formula; space group; case; functional; remark; result
Al3SnGe4C24; #146; -; ML-PBEsol; -; resistivity ρ at 300 K 21 μΩ cm
amorphous Si37Se16S47; -; -; ML-r2SCAN+rVV10; a learned potential made the glass; gravimetric density 2.2 g/cc
amorphous Ge27As17Te56; -; -; ML-r2SCAN+rVV10; a learned potential made the glass; gravimetric density 5.3 g/cc
ordered Cs0.25K0.75CaH2F; #13; -; ML-r2SCAN; -; B0 31 GPa
NiBi2 on InP(001); -; -; ML-r2SCAN; -; interface energy E_int 0.5 J/m²
amorphous B0.51Si0.49O0.836N0.606; -; -; ML-r2SCAN+rVV10; a learned potential made the glass; gravimetric density 2.2 g/cc
Ba3RuOH6; #191; -; ML-HSE06; -; predicted VBM–CBM gap 3.1 eV
amorphous 61.1SiO2–18.1K2O–13.9Al2O3–6.9B2O3 (mol%); -; -; ML-r2SCAN+rVV10; a learned potential made the glass; ΔE_form -2.9 eV per atom
Ag2TeCr2Se6; C2/m; (100) surface, from the bulk band edges; ML-r2SCAN; -; IP 5.3 eV
Hg3Cd3In(001) surface; #107; -; ML-r2SCAN; -; electron work function 4.1 eV
Ba2InNpS6; #14; -; ML-r2SCAN+rVV10; -; CBM effective mass 5 m_0
interface between Ga3Ta and ZrO2; -; -; ML-r2SCAN; "a learned potential made the glass; this method failed a lab check"; effective work function 4.0 eV